Estimated by a model fitted to DFT

Calculations on a P6_222 TaGe2(0001)/P-6m2 WC(11-20) stack with surrogate r2SCAN+rVV10 yield a work of separation of 4 J/m².
With surrogate r2SCAN+rVV10, we obtain for a P6_3/mmc Ti3Al(0001)/P-3m1 Hf2N2S(0001) stack (remark: this method failed a lab check: work of separation) a work of separation of 3 J/m².
Calculations on Fm-3m DyH2(111) on P63/mcm Ti5Si3(0001) with surrogate r2SCAN+rVV10 yield a work of separation of 2.2 J/m².
Calculations on a Pnma PrScO3(101)/I4/mmm Ca2ZnN2(001) stack with surrogate r2SCAN+rVV10 yield a work of separation of 1.3 J/m².